Machine-learning estimates, not calculations

## wurtzite AlN (P63mc), Mn_i-O_i pair
ML-predicted HSE06 results
remark: shallow levels aren't counted
energy of the -1/-2 transition below the conduction band bottom: 0.98 eV

## ferroelectric orthorhombic HfO2, 1NN complex of Y substituting for Hf with W substituting for Hf
surrogate HSE06 results
remark: shallow levels aren't counted
+1/0 charge-state transition energy above the VBM: 3.18 eV

## alpha-quartz SiO2, vacancy on the O sublattice and one Cu atom in an interstitial position side by side
ML-predicted HSE06 results
energy gain upon v_O(0) + Cu_i(-1) → v_O–Cu_i(-1): 0.89 eV

## SiGe, ordered as zinc blende (the real alloy is random), first-neighbour pair formed by the Ca-on-Ge substitution and C substituting for Si
ML-estimated HSE06 results
remark: shallow levels aren't counted
thermodynamic -1/-2 level above the valence band: 0.67 eV

## beta-Ga2O3 (C2/m), As on the Ga site paired with a F interstitial
ML-predicted HSE06 results
remark: shallow levels aren't counted
position of the +1/-1 level above the VBM: 3.23 eV

## 4H-SiC, Ni_C with a neighbouring V_C [0]
surrogate r2SCAN results
activation energy for migration: 4.33 eV

## tetragonal ZrO2, Sb in interstitial configuration carrying total charge +5
estimated r2SCAN results
kinetic barrier to long-range diffusion: 2.83 eV

## wurtzite GaN (P63mc), Cl on N's site next to interstitial C
ML-HSE06 results
binding energy evaluated at mid-gap: -0.38 eV

## rutile TiO2, substitutional C on the Ti site adjacent to one Nb atom in place of a host Ti atom
ML-predicted HSE06 results
remark: shallow levels aren't counted
transition level above valence band (+2/+1): 0.43 eV

## diamond, O_C-Cu_i complex
ML-HSE06 results
charge-conserving binding energy for O_C(0) + Cu_i(+1) → O_C–Cu_i(+1): 1.99 eV

## HfZrO4 (Pc), substitutional N on the O site as a nearest neighbour of W substituting for Zr, an ordered alloy
estimated HSE06 results
remark: shallow levels aren't counted
thermodynamic charge transition level (0/-1) from the valence band: 4.12 eV

## theta-Al2O3, complex of substitutional Mn on the Al sublattice and a Be atom at an interstitial site
surrogate HSE06 results
charge-neutral pair binding energy: 2.48 eV

## c-Si, Pd occupying one Si site and Pd at a site normally held by Si on neighbouring sites
ML-HSE06 results
remark: shallow levels aren't counted
transition level for +1/0 relative to the VBM: 0.27 eV

## BN (F-43m), tungsten in place of one boron atom beside hafnium replacing a boron atom
ML-HSE06 results
binding energy (positive if they attract) (Hf_B(-1) + W_B(-1) → Hf_B–W_B(-2)): 1.78 eV

## GaP, diffusing Zr interstitials in the 0 charge state, zinc-blende
ML-predicted r2SCAN results
diffusion barrier: 1.63 eV

## orthorhombic Si2N2O, complex of a P_N substitution and a Mn atom at an interstitial site
ML-estimated HSE06 results
remark: shallow levels aren't counted
transition level above valence band (+3/+2): 0.35 eV